orthorhombic Pt2W3Si4 (space group #62) by ML-r2SCAN → C33 409 GPa
orthorhombic Rb3LiP2O7 (space group #20) by ML-r2SCAN → C33 69 GPa
tetragonal ordered Ba0.5Ca0.5Nb2O6 (space group #123) by ML-r2SCAN → C33 388 GPa
rhombohedral Co3Li2S2 (space group #166) by ML-r2SCAN → C33 131 GPa
monoclinic Pd8InTe2 (space group #12) by ML-r2SCAN → C33 174 GPa
tetragonal HfSn2Al (space group #119) by ML-r2SCAN → C33 155 GPa
triclinic CaZn2(PO4)2 (space group #2) by ML-r2SCAN → C33 117 GPa
hexagonal Sr2La3Ge7 (space group #189) by ML-r2SCAN → C33 99 GPa
Rb2Pt3US6 (space group Cm) by ML-r2SCAN → C33 60 GPa
La2In3Si (space group Pmm2) by ML-r2SCAN → C33 113 GPa
tetragonal CaGe (space group #88) by ML-r2SCAN → C33 99 GPa
tetragonal YMn2Ru2C (space group #123) by ML-r2SCAN → C33 259 GPa
Sr2LaZn3Au8 (space group P1) by ML-r2SCAN → C33 111 GPa
tetragonal MnRh5Pt2 (space group #139) by ML-r2SCAN → C33 355 GPa
triclinic As16H11AgF2N3O2P (space group #2) by ML-r2SCAN+rVV10 → C33 25 GPa
Cu3MgV4O14 (space group P1) by ML-r2SCAN → C33 144 GPa